These calculated values have been blurred a little, so none is exact

Formula; Space group; System; Functional; Remark; Result
La2O3 (lanthana); P-3m1, No. 164; diffusion of interstitial platinum, hexagonal, neutral; approximate DFT-HSE06; -; ΔE_m for migration in the (0 0 1) plane 1.09 eV
Si (silicon); Fd-3m, No. 227; diffusion of interstitial sulfur, diamond-cubic, neutral; approximate DFT-HSE06; -; migration barrier in all three dimensions 1.47 eV
WS2 (tungsten disulfide); P6_3/mmc, No. 194; diffusion of interstitial cobalt, bulk 2H, +1 charge state, unpaired electrons: 2; approximate DFT-r2SCAN; -; ΔE_m for migration in the (0 0 1) plane 0.5 eV
ZnS; F-43m; Ni migration by the interstitial mechanism, zinc-blende, charge 0; approximate DFT-r2SCAN; -; migration barrier in all three dimensions 0.85 eV
HfO2; Pca21; H migration by the interstitial mechanism, polar orthorhombic, charge +1; approximate DFT-HSE06; -; migration energy (E_m) parallel to [0 0 1] 0.89 eV
TaN (tantalum nitride); P-6m2, No. 187; migration of the Mg_{Ta}–Va_{Ta} pair, WC-type; approximate DFT-r2SCAN; -; ΔE_m for migration in the (0 0 1) plane 3.86 eV
Ga2O3 (gallium(III) oxide); C2/m, No. 12; migration of the N_{O}–Va_{O} pair, β-phase, +1 charge state; approximate DFT-r2SCAN; -; migration energy (E_m) parallel to [0 1 0] 2.12 eV
Ge; Fd-3m; Mn migration by the interstitial mechanism, diamond-cubic, charge +2, unpaired electrons: 5; approximate DFT-HSE06; -; migration barrier in all three dimensions 0.65 eV
HfZrO4 (HZO); Pc, No. 7; diffusion of interstitial aluminum, ordered ferroelectric, +3 charge state; approximate DFT-HSE06; -; migration energy (E_m) parallel to [1 0 0] 2.55 eV
SnO2 (tin dioxide); P4_2/mnm, No. 136; diffusion of interstitial nitrogen, rutile, +3 charge state; approximate DFT-r2SCAN; -; migration energy (E_m) parallel to [0 0 1] 0.38 eV
Pt (platinum); Fm-3m, No. 225; migration of the Al_{Pt}–Va_{Pt} pair, fcc; approximate DFT-r2SCAN; -; migration barrier in all three dimensions 0.9 eV
ZrO2 (zirconium dioxide); P4_2/nmc, No. 137; migration of the Al_{Zr}–Va_{Zr} pair, tetragonal, -5 charge state; approximate DFT-r2SCAN; "The guest and the vacancy have formal charges of one sign, so they may repel, and be kept together only by the definition; With this defect the whole of the smaller supercell can distort from the tetragonal structure, and fall in r2SCAN by 0.8 eV; The lowest form's or the saddle's largest moves, in the smaller cell and then in HSE06, add up to over 0.8 Å, so HSE06's value is less sure"; migration energy (E_m) parallel to [0 0 1] 1.85 eV
TiO2 (titanium dioxide); I4_1/amd, No. 141; diffusion of interstitial ruthenium, anatase, +2 charge state; approximate DFT-r2SCAN; -; migration barrier in all three dimensions 1.43 eV
BN; P63/mmc; C migration by the vacancy mechanism, hexagonal, on N's site, paired with a vacancy of N, charge 0; approximate DFT-r2SCAN; -; migration barrier in all three dimensions 5.63 eV
BAs (boron arsenide); F-43m, No. 216; diffusion of interstitial silver, zinc-blende, +1 charge state; approximate DFT-r2SCAN; -; migration barrier in all three dimensions 0.96 eV
SiGe; F-43m; F migration by the interstitial mechanism, ordered zinc-blende, charge -1; approximate DFT-r2SCAN; -; migration barrier in all three dimensions 0.65 eV
SrTiO3 (STO); I4/mcm, No. 140; diffusion of interstitial carbon, tetragonal, +4 charge state; approximate DFT-HSE06; -; migration barrier in all three dimensions 2.26 eV
ZnTe (zinc telluride); F-43m, No. 216; diffusion of interstitial tungsten, zinc-blende, neutral, unpaired electrons: 4; approximate DFT-HSE06; The search reached its limit of time before it had tried every likely hop, so a lower path is likelier than usual; migration barrier in all three dimensions 0.89 eV
CoSi2; Fm-3m; Sn migration by the vacancy mechanism, fluorite-type, on Co's site, paired with a vacancy of Co; approximate DFT-r2SCAN; In r2SCAN the search met a form with two or more host atoms on other elements' sites, 1.5 eV under the path's top; migration barrier in all three dimensions 2.98 eV
GaN (gallium nitride); P6_3mc, No. 186; diffusion of interstitial potassium, wurtzite, +1 charge state; approximate DFT-r2SCAN; -; ΔE_m for migration in the (0 0 1) plane 0.52 eV
Ti (titanium); P6_3/mmc, No. 194; migration of the Cu_{Ti}–Va_{Ti} pair, hcp; approximate DFT-r2SCAN; -; ΔE_m for migration in the (0 0 1) plane 1.15 eV
SnO (tin monoxide); P4/nmm, No. 129; diffusion of interstitial tantalum, tetragonal, +3 charge state; approximate DFT-HSE06; r2SCAN's barrier changed by +0.70 eV from the smaller supercell to the larger, so it may not be converged in the cell's size; ΔE_m for migration in the (0 0 1) plane 2.12 eV
ZrSiO4; I41/amd; Sb migration by the interstitial mechanism, zircon-type, charge +3; approximate DFT-r2SCAN; -; migration energy (E_m) parallel to [0 0 1] 1.51 eV
GeO2 (germania); P4_2/mnm, No. 136; diffusion of interstitial calcium, rutile, +2 charge state; approximate DFT-r2SCAN; -; migration energy (E_m) parallel to [0 0 1] 0.76 eV
Y3Al5O12 (YAG); Ia-3d, No. 230; diffusion of interstitial iron, garnet, +3 charge state, unpaired electrons: 5; approximate DFT-r2SCAN; -; migration barrier in all three dimensions 0.57 eV
W (tungsten); Im-3m, No. 229; migration of the Ga_{W}–Va_{W} pair, bcc; approximate DFT-r2SCAN; -; migration barrier in all three dimensions 2.35 eV
TiC (titanium carbide); Fm-3m, No. 225; migration of the Pt_{Ti}–Va_{Ti} pair, rock-salt; approximate DFT-r2SCAN; "The search reached its limit of time before it had tried every likely hop, so a lower path is likelier than usual; In r2SCAN the search met a form with two or more host atoms on other elements' sites, 3.2 eV under the path's top; The C atoms round a vacancy of Ti can bond to each other in many ways, of which a search meets only some"; migration barrier in all three dimensions 5.45 eV
Si2N2O; Cmc21; P migration by the interstitial mechanism, orthorhombic, charge -1; approximate DFT-r2SCAN; -; migration energy (E_m) parallel to [0 0 1] 1.69 eV
AlAs (aluminum arsenide); F-43m, No. 216; migration of the P_{As}–Va_{As} pair, zinc-blende, +1 charge state; approximate DFT-r2SCAN; The lowest form's or the saddle's largest moves, in the smaller cell and then in HSE06, add up to over 0.8 Å, so HSE06's value is less sure; migration barrier in all three dimensions 2.3 eV
Si3N4 (silicon nitride); P6_3/m, No. 176; diffusion of interstitial argon, β-phase, neutral; approximate DFT-r2SCAN; -; migration energy (E_m) parallel to [0 0 1] 0.1 eV
InGaAs2; P-4m2; Sb migration by the vacancy mechanism, ordered zinc-blende, on As's site, paired with a vacancy of As, charge +1; approximate DFT-r2SCAN; -; migration barrier in all three dimensions 3 eV
In2O3 (indium(III) oxide); Ia-3, No. 206; diffusion of interstitial cobalt, bixbyite, +3 charge state; approximate DFT-HSE06; "At the highest saddle the closed shell isn't the lowest electronic state; If the spin changes on the way, to 2 unpaired electrons, the barrier in r2SCAN in the smaller cell could be as low as 1.27 eV; If the spin changes on the way, to 4 unpaired electrons, the barrier in r2SCAN could be as low as 1.04 eV; If the spin changes on the way, to 4 unpaired electrons, the barrier in HSE06 could be as low as 0.83 eV"; migration barrier in all three dimensions 1.76 eV